Rough figures, taken from calculations and perturbed at random

When the 1NN complex of substitutional Sc on the Ga site with a single Ga vacancy in wurtzite GaN is calculated with approximate HSE06 (remark: Sc_Ga–v_Ga can rearrange into a lower defect), the binding energy (positive if they attract) (Sc_Ga(0) + v_Ga(-1) → Sc_Ga–v_Ga(-1)) is 0.14 eV.

We ran approximate HSE06 on C on O's site next to Ti on Hf's site in monoclinic HfO2 (remark: C_O–Ti_Hf(+6) may not be converged; the host may rearrange around C_O(+6); C_O(+6) may not be converged) and found that its binding energy (positive if they attract) (C_O(+6) + Ti_Hf(0) → C_O–Ti_Hf(+6)) is 0.82 eV.